Estimated by a model fitted to DFT

surrogate HSE06 gives a Si atom occupying an O site next to a H atom at an interstitial site in rutile SnO2 (P42/mnm) a Fermi-level-dependent binding energy at the conduction band's bottom of 0.98 eV.

estimated HSE06 predicts that interstitial Be paired with a Cl interstitial in bixbyite In2O3 has a binding energy (positive if they attract) (Be_i(+2) + Cl_i(+1) → Be_i–Cl_i(+3)) of -0.44 eV.

ML-predicted HSE predicts that Cu in an interstitial position complexed with vanadium in an interstitial position in zinc oxide has a binding energy (positive if they attract) (between neutral defects) of 0.07 eV.

ML-predicted HSE06 gives the nearest-neighbour configuration of a single N atom replacing O and Y at a site normally held by Zr in HfZrO4 (Pc) (an ordered alloy) a binding energy at E_F = the host's own trapped hole's level of 0.31 eV.

ML-predicted HSE06 gives a complex of an extra O atom between lattice sites and Ag at a site normally held by Si at nearest-neighbour separation in silicon a charge-conserving binding energy for Ag_Si(+1) + O_i(0) → Ag_Si–O_i(+1) of 0.64 eV.

estimated HSE06 gives a complex of substitutional Mg on the Sr sublattice and Mn on the Ti site in tetragonal SrTiO3 (I4/mcm) a binding energy with pair and constituents neutral of 0 eV.

ML-predicted HSE06 gives a nearest-neighbor pair of interstitial Li and interstitial F in zinc-blende InP a binding energy (positive if they attract) (Fermi level at the valence band's top) of -0.05 eV.

surrogate HSE06 gives C substituting for O immediately neighbouring the Na-on-Hf substitution in hafnon, HfSiO4 a pair binding energy (C_O(+4) + Na_Hf(-3) → C_O–Na_Hf(+1)) of 4.54 eV.

ML-estimated HSE06 predicts that the Zn_Al-Zr_Al complex in wurtzite AlN has a fixed-charge binding energy (q = +1) of 0.16 eV.

surrogate HSE06 predicts that the Nb_Hf-Ta_Hf pair in monoclinic HfO2 has a binding energy at E_F = mid-gap of -0.15 eV.

ML-HSE06 predicts that a complex of fluorine on the carbon site and an extra, interstitial carbon atom in 4H-SiC has a binding energy (positive if they attract) (between neutral defects) of 4.99 eV.

ML-HSE06 gives a Li_i interstitial beside interstitial H in wurtzite GaN a complex binding energy, H_i(-1) + Li_i(+1) → H_i–Li_i(0) of 1.02 eV.

ML-HSE06 predicts that a complex of Cu in place of one Ge atom and a Te_O substitution in rutile GeO2 has an equilibrium binding energy at mid-gap of 2.42 eV.

surrogate HSE06 gives the Y_B-C_i pair in bulk hexagonal BN a binding energy (positive if they attract) (Y_B(0) + C_i(0) → Y_B–C_i(0)) of 1.32 eV.

ML-HSE06 predicts that Hf on Si's site next to interstitial Cr in low quartz (SiO2) has a binding energy (positive if they attract) (Hf_Si(0) + Cr_i(-1) → Hf_Si–Cr_i(-1)) of 0.97 eV.

ML-HSE06 gives the nearest-neighbour configuration of Ca at a site normally held by Ga and the Sn-on-In substitution in CuAu-type InGaAs2 (an ordered alloy) a fixed-charge binding energy for Ca_Ga(-1) + Sn_In(+1) → Ca_Ga–Sn_In(0) of 0.29 eV.